Surrogate-model predictions

Task: estimate the surrogate r2SCAN+rVV10 result for an orthorhombic PtGe (001)/orthorhombic FeAl3Si2 (001) junction.
Answer: work of separation per unit area 2.8 J/m2